Surrogate-model predictions

Calculations on orthorhombic RuGa2(111) covered by cubic Nb(110) with ML-r2SCAN+rVV10 (remark: this method failed a lab check: work of separation) yield a separation work of 3.3 J/m^2.
Calculations on rhombohedral RbTbSe2(10-14) covered by cubic Cu(110) with ML-r2SCAN+rVV10 (remark: this method failed a lab check: work of separation) yield a separation work of 1 J/m^2.